# Estimates from a network trained on simulations for materials that may not exist

* Ba4AgO in Cmcm, #63: ML-HSE predicted energy band gap 0.00 eV
* NiIn2SiN4 in I-42m, #121: ML-HSE predicted energy band gap 1.41 eV
* HgGa2S3Se in P1, #1: ML-HSE predicted energy band gap 2.41 eV
* Tl3Bi2ScS6 in C2/m, #12: ML-HSE predicted energy band gap 1.31 eV
* CeP2O7 in Im-3m, #229: ML-HSE predicted energy band gap 3.33 eV
* Hf3Fe16Ge2Mo3 in R3m, #160: ML-HSE predicted energy band gap 0.00 eV
* Ca2K2US6 in C2/m, #12: ML-HSE predicted energy band gap 2.40 eV
* KCuPuS3 in Cmcm, #63: ML-HSE predicted energy band gap 1.15 eV
* Li2Sr2Nb4O13 in I4/mmm, #139: ML-HSE predicted energy band gap 2.88 eV
* MgCuCOF6 in P3, #143: ML-HSE06+D3 predicted energy band gap 4.61 eV
* LaCrO4Br in C2/m, #12: ML-HSE predicted energy band gap 1.87 eV
* CuGa3Sb2Se2 in Pnnm: ML-HSE predicted energy band gap 0.78 eV
* SrAg6Sn in P4/mmm, #123: ML-HSE predicted energy band gap 0.00 eV
* BeY2SiP4 in I-4: ML-GW (G0W0 from r2SCAN) predicted energy band gap 1.19 eV
* Ca2Sm2Y2CoW4O19 in R-3m, #166: ML-GW (G0W0 from r2SCAN) (remark: 4f levels left out) predicted energy band gap 0.89 eV
* Tl2Ba3O6 in I4/mmm, #139: ML-HSE predicted energy band gap 0.85 eV
* Sr3LaNi2O8 in Pm, #6: ML-HSE predicted energy band gap 0.00 eV
* K3WO4F in P-3m1, #164: ML-HSE predicted energy band gap 6.40 eV
* AlWO4 in P-421m, #113: ML-GW (G0W0 from r2SCAN) predicted energy band gap 1.93 eV
* KNaCaO2 in P2/m, #10: ML-HSE predicted energy band gap 3.99 eV
* Cs2RbRh3F12 in R-3m, #166: ML-HSE predicted energy band gap 3.28 eV
* Ba2Ca3Ge4 in P21/c, #14: ML-HSE predicted energy band gap 0.00 eV
* KTlIn2I4 in P2/m, #10: ML-HSE predicted energy band gap 2.22 eV
* KNa2P in Pmmn, #59: ML-HSE predicted energy band gap 0.94 eV